Estimates, from a fitted model

For each compound: ML-estimated bandgap [eV]; ML-estimated enthalpy of formation ΔH_f [eV atom⁻¹]
GaP0.96Bi0.04, 2.06, -0.48
CuSe2F, 1.40, -0.66
LiZn2GaO1.6S2.4, 3.55, -1.50
ZnHfO3, 5.14, -3.00
Y2.97Nd0.03InS6, 2.18, -1.96
Y3AlO6, 6.27, -3.84
tetragonal CdSnSb2 (space group I-42d), 0.10, -0.05
triclinic Cs2Mo3Hf2O14 (space group P-1), 3.70, -2.59
Be2AgBO3F2, 4.59, -2.64
NdNbBrO2, 1.07, -2.71
GePbSe3, 1.56, -0.41
Cd0.75Zn0.25Sb, 0.46, -0.07
CaB2S4, 3.64, -1.05
F9IN2Re2, 2.47, -1.61
CsTb3CdBr9Cl3, 4.58, -2.09
Dy3Al5O12, 6.38, -3.66
RbIF4, 3.86, -2.00
Hg3In2Se6, 0.98, -0.42
In0.76Ga0.24As, 0.55, -0.31
GdNdV2O8, 3.54, -3.14
TiTlAgSe3, 0.60, -0.73
Zn0.55S0.35Ga0.65Sb0.45, 0.91, -0.41
dysprosium(III) selenide, 1.82, -2.10
tetragonal Cu1.74Li0.26ZnSnS4 (space group I-4), 1.48, -0.65